{"formula": "NaLiH2C2O4", "sg": "Pbcm", "xc": "ML-r2SCAN", "vibrational frequency with the highest IR intensity [cm⁻¹]": 2160}
{"formula": "AlPb3F15", "sg": "R-3c", "xc": "ML-r2SCAN+U and HSE06", "vibrational frequency with the highest IR intensity [cm⁻¹]": 574}
{"formula": "LiVO2(IO3)2", "sg": "P21/c", "xc": "ML-r2SCAN+U and HSE06", "vibrational frequency with the highest IR intensity [cm⁻¹]": 671}
{"formula": "CaRu2(P2O7)2", "sg": "P-1", "xc": "ML-r2SCAN+U and HSE06", "vibrational frequency with the highest IR intensity [cm⁻¹]": 988}
{"formula": "C5H4CaN2O5", "sg": "P2_1/c", "xc": "ML-r2SCAN", "vibrational frequency with the highest IR intensity [cm⁻¹]": 3113}
{"formula": "Ag2In2Te3S", "sg": "C2", "xc": "ML-r2SCAN+rVV10 and r2SCAN", "vibrational frequency with the highest IR intensity [cm⁻¹]": 299}
{"formula": "PbMnSO6", "sg": "P312", "xc": "ML-r2SCAN+U and HSE06", "vibrational frequency with the highest IR intensity [cm⁻¹]": 636}
{"formula": "Sr3CuTiO6", "sg": "C2/c", "xc": "ML-r2SCAN and HSE06", "vibrational frequency with the highest IR intensity [cm⁻¹]": 337}
{"formula": "Y2SiSe6S", "sg": "R3", "xc": "ML-r2SCAN+rVV10 and r2SCAN", "vibrational frequency with the highest IR intensity [cm⁻¹]": 385}
{"formula": "Zr3W(PO4)6", "sg": "R3", "xc": "ML-r2SCAN", "vibrational frequency with the highest IR intensity [cm⁻¹]": 958}
{"formula": "ScBiI6", "sg": "P1", "xc": "ML-r2SCAN+rVV10 and r2SCAN", "vibrational frequency with the highest IR intensity [cm⁻¹]": 182}
{"formula": "VIn12As3O28", "sg": "R-3c", "xc": "ML-r2SCAN", "vibrational frequency with the highest IR intensity [cm⁻¹]": 433}
{"formula": "Na2HgI4", "sg": "I-4", "xc": "ML-r2SCAN+rVV10 and r2SCAN", "vibrational frequency with the highest IR intensity [cm⁻¹]": 132}
{"formula": "NaNpO2(GeO3)", "sg": "Pmn21", "xc": "ML-r2SCAN and HSE06", "vibrational frequency with the highest IR intensity [cm⁻¹]": 692}
{"formula": "RbPt2S3", "sg": "R-3m", "xc": "ML-r2SCAN", "vibrational frequency with the highest IR intensity [cm⁻¹]": 303}
{"formula": "LiMgTiSbO6", "sg": "R3", "xc": "ML-r2SCAN", "vibrational frequency with the highest IR intensity [cm⁻¹]": 439}
{"formula": "Lu2S5", "sg": "Pbam", "xc": "ML-r2SCAN", "vibrational frequency with the highest IR intensity [cm⁻¹]": 188}
{"formula": "BaLa2HfAl2GeO11", "sg": "P-1", "xc": "ML-r2SCAN", "vibrational frequency with the highest IR intensity [cm⁻¹]": 403}
{"formula": "C34H30N4S2", "sg": "P-1", "xc": "ML-r2SCAN", "vibrational frequency with the highest IR intensity [cm⁻¹]": 1625}
{"formula": "Cs2MnSe2", "sg": "Ibam", "xc": "ML-r2SCAN+rVV10 and HSE06", "vibrational frequency with the highest IR intensity [cm⁻¹]": 188}
{"formula": "Gd3NiAlO7", "sg": "P6_3", "xc": "ML-r2SCAN and HSE06", "vibrational frequency with the highest IR intensity [cm⁻¹]": 436}
{"formula": "BaYAgTe3", "sg": "Cmcm", "xc": "ML-r2SCAN", "vibrational frequency with the highest IR intensity [cm⁻¹]": 111}
{"formula": "AgMgAlBr6", "sg": "P-31c", "xc": "ML-r2SCAN", "vibrational frequency with the highest IR intensity [cm⁻¹]": 284}
{"formula": "Gd2Se4O15", "sg": "P21/c", "xc": "ML-r2SCAN and HSE06", "vibrational frequency with the highest IR intensity [cm⁻¹]": 879}